Crystal & Method & Remark & Formation energy [eV/atom] \\
\hline
amorphous Sr66Hf34 oxide & ML-r²SCAN+rVV10 & a learned potential made the glass & -3.38 \\
melt-quenched amorphous Zr0.85Te0.15O2 & ML-r²SCAN+rVV10 & a learned potential made the glass & -3.26 \\
amorphous Zn43Ga36In21 oxide & ML-r²SCAN+rVV10 & a learned potential made the glass & -1.77 \\
melt-quenched amorphous Hf0.48Zr0.34Si0.18O2 & ML-r²SCAN+rVV10 & a learned potential made the glass & -3.56 \\
a-B15Fe60Y8Zr17 & ML-r2SCAN & a learned potential made the glass & 0.01 \\
a-Fe9P8Pt78W5 & ML-r2SCAN & a learned potential made the glass & -0.20 \\
amorphous Hf52Al48 oxynitride with 60% N & ML-r²SCAN+rVV10 & a learned potential made the glass & -2.28 \\
amorphous Al55La40As5 oxide & ML-r²SCAN+rVV10 & a learned potential made the glass & -3.39 \\
melt-quenched amorphous Si0.84Ca0.16OxNy (N/(N+O) = 0.19) & ML-r²SCAN+rVV10 & a learned potential made the glass & -2.62 \\
amorphous Sn28Nb28Al27Ga17 oxide & ML-r²SCAN+rVV10 & a learned potential made the glass & -2.48 \\
melt-quenched amorphous Co63N13Ti24 & ML-r2SCAN & a learned potential made the glass & -0.24 \\
a-Co63Si19Zr18 & ML-r2SCAN & a learned potential made the glass & -0.24 \\